These calculated values have been blurred a little, so none is exact.

Result for a film of hexagonal palladium silicide (0001) on hexagonal boron nitride (0001) (remark: this method failed a lab check: a barrier's change between two metals on one substrate), approximate r2SCAN+rVV10 with HSE06 band edges level, n-type SBH: 2.32 eV.
With approximate r2SCAN+rVV10 with HSE06 band edges, the n-type SBH for P6/mmm YGa2(0001) on Fm-3m Rb2Se(111) (remark: this method failed a lab check: a barrier's change between two metals on one substrate) is about 0.0 eV.
With the approximate r2SCAN with HSE06 band edges functional, the n-type SBH for NiSi on Si(001), with segregated Ag (remark: this method failed its lab check) works out to 0.1 eV.
Question: For a film of cubic scandium trialuminide (110) on cubic boron arsenide (110) (remark: this method failed a lab check: a barrier's change between two metals on one substrate), what is the n-type SBH in approximate r2SCAN+rVV10 with HSE06 band edges? Answer: 0.91 eV.
Turning to a-LaTaO₄ on silicon (remark: a learned potential made the glass; this method failed its lab check), the approximate r2SCAN with hybrid band edges ΔEc (barrier for electrons) amounts to about 1.54 eV.
The entry for a film of hexagonal rhenium (0001) on rhombohedral bismuth selenide (0001) (remark: this method failed a lab check: a barrier's change between two metals on one substrate) records the approximate r2SCAN+rVV10 with HSE06 band edges n-type SBH as -0.9 eV.
For reference, the approximate r2SCAN+rVV10 with HSE06 band edges n-type SBH for a film of orthorhombic YGe (010) on orthorhombic antimony selenide (101) (remark: this method failed a lab check: a barrier's change between two metals on one substrate) is 0.95 eV.
Our approximate r2SCAN with HSE06 band edges estimate of the n-type SBH for an YGa₆/SiGe (110) Schottky contact (remark: this method failed its lab check) is about 0.5 eV.
The predicted n-type SBH for a scandium trialuminide/AlGaAs₂ (001) Schottky contact (remark: this method failed its lab check), using approximate r2SCAN with HSE06 band edges, is about 0.43 eV.
In the case of a-Zn₀.₆Ti₀.₄O₁.₄ on silicon (remark: a learned potential made the glass; this method failed its lab check), the ΔEc (barrier for electrons) from approximate r2SCAN with hybrid band edges is about 0.3 eV.
The approximate r2SCAN with HSE06 band edges result for the n-type SBH of a magnesium/zinc telluride (110) Schottky contact (remark: this method failed a lab check: a barrier's change between two contacts on one III–V crystal; this method failed a lab check: a barrier's change between two nitrides or other such compounds on Si or Ge) is about 0.39 eV.
Estimated n-type SBH for a titanium trialuminide/AlGaAs₂ (001) Schottky contact (remark: this method failed its lab check) (approximate r2SCAN with HSE06 band edges): about 0.49 eV.
For a film of tetragonal CoPt (100) on tetragonal lead titanate (100) (remark: this method failed a lab check: a barrier's change between two metals on one substrate), we find the approximate r2SCAN+rVV10 with HSE06 band edges n-type SBH to be 0.6 eV.
Within approximate r2SCAN+rVV10 with HSE06 band edges, the n-type SBH for Cmcm Nb2B3(010) on Cc BiScO3(010) (remark: this method failed a lab check: a barrier's change between two metals on one substrate) comes to about 1.1 eV.
Approximate r2SCAN with HSE06 band edges puts the n-type SBH for Ta3Au on AlN(10-10) (remark: this method failed its lab check) at about 2.74 eV.
The table lists the approximate r2SCAN+rVV10 with HSE06 band edges n-type SBH for P4/mmm TiAl(001) on P4/nmm CaHBr(001) (remark: this method failed a lab check: a barrier's change between two metals on one substrate) as about 0.8 eV.
